Surrogate-model predictions

Formula	Functional	W_sep [J/m^2]
I41/a zirconium germanate (001) grown on P63/mmc SrIn2P2(0001)	ML-estimated r²SCAN+rVV10	1.3
Fm-3m thorium(111) grown on P-62m tantalum nitride (10-11)	ML-estimated r²SCAN+rVV10	3.3